Surrogate-model predictions

α-Al2O3 [R-3c], substitutional N on the O site directly beside an extra Na atom between lattice sites | ML-HSE06 | neutral binding energy 5.79 eV
HfSiO4 [I41/amd], N_O-V_O pair with charge 0, zircon-type | ML-predicted HSE06 | activation energy for migration 3.35 eV
cubic Y2O3, Si_Y substitution beside In at an Y site | ML-predicted HSE06 (remark: shallow levels aren't counted) | ε(+2/+1) above the valence band maximum 0.72 eV
monoclinic ZrO2, Ba_Zr-Ta_Zr complex | ML-HSE06 (remark: shallow levels aren't counted) | transition level above valence band (+1/-1) 1.43 eV
beta-Si3N4, La_Si substitutional defect immediately neighbouring Al substituting for Si | ML-predicted HSE06 | binding energy of the -1 complex 0.25 eV
rhombohedral perovskite LaAlO3, Na replacing a La atom paired with Nb on the La site | ML-HSE06 (remark: shallow levels aren't counted) | -2/-3 transition level relative to the CBM (downward) 0.07 eV
InP [F-43m], H migration by the interstitial mechanism, zinc-blende, charge -1 | ML-predicted r2SCAN | migration energy 1.09 eV
silicon, one Cu atom in an interstitial position with Pt at a site normally held by Si as its nearest neighbour | surrogate HSE06 (remark: shallow levels aren't counted) | thermodynamic 0/-1 level above the valence band 0.84 eV
2H-WSe2, phosphorus on the selenium site paired with phosphorus on the selenium site | ML-predicted HSE06 | charge-neutral pair binding energy 0.46 eV
Hf0.5Zr0.5O2 in hafnia's polar orthorhombic form, with Hf and Zr in alternate (001) planes, N on O's site next to interstitial Fe | ML-HSE06 | complex binding energy with E_F at the host's own trapped hole's level -2.7 eV
alpha-SnO [P4/nmm], barium substituting for tin next to substitutional sodium on the tin sublattice | estimated HSE06 (remark: shallow levels aren't counted) | transition level below conduction band (0/-1) 0.39 eV
cubic diamond (C), pair made of substitutional beryllium and a vanadium interstitial defect | estimated HSE06 (remark: shallow levels aren't counted) | ε(2+/+) − E_v 0.23 eV